crystal	symmetry	system	method	remark	result
monolayer InSe on Ti(0001)	-	-	ML-r2SCAN+rVV10	-	unrelaxed work of separation W_sep 5.13 J/m^2
rhombohedral lanthanum titanium cobalt oxide (La2TiCoO6)	R-3, #148	(10-14) slab	ML-r2SCAN meta-GGA	-	IP 4.78 eV
cubic NbN(100)/Ca2Sn(001)	-	-	ML-r2SCAN+rVV10 with HSE06 band edges	this method failed a lab check	Schottky barrier to the conduction band 0.54 eV
cubic copper lithium oxide (Cu5LiO8)	F-43m, #216	-	ML-r2SCAN meta-GGA	-	bulk modulus B0 169 GPa